Estimates, from a fitted model

Columns: ML-estimated direct gap [eV]; ML-estimated bulk modulus [GPa]; ML-estimated Debye characteristic temperature [K]; ML-estimated heat conductivity [W/(m K)]
Cr₂Li₂SeS₃ [C2/c]: 1.8, 64, 377, 1.96
Cu₃Ti₄CaS₁₂: 0.60, 92, 361, 1.12
ZnAl1.28Ga0.72O4: 6.1, 201, 667, 8.5
Zn₂MgAs₂ [P3̄m1]: 1.5, 62, 298, 2.40
Eu3Ag4Ru2S9: 1.0, 72, 219, 1.06
Cu0.9Ag0.1In5Se8: 1.2, 36.6, 194, 1.98
Rb₁.₈Cs₀.₂PdC₂ [P3̄m1]: 2.8, 30.5, 186, 2.18
PdBaSe₃: 1.0, 36.2, 182, 1.00
Zn0.2Co0.8N: 1.1, 184, 442, 22.8
Zr₂Ag₂Ti₂S₁₁: 1.0, 54, 268, 1.34
TlHoSe₂: 2.3, 42.8, 182, 1.10
Al₃H₁₈N₃Bi₂Br₉: 3.6, 10.8, 159, 1.02
Tb2W3O12: 4.6, 76, 301, 2.31
EuFO [P4/nmm]: 3.2, 127, 356, 4.55
Rb2AgBiBr1.33I4.67: 2.1, 18.8, 122, 0.290
Zn₀.₉₄Mn₀.₀₆Se: 2.5, 64, 264, 6.6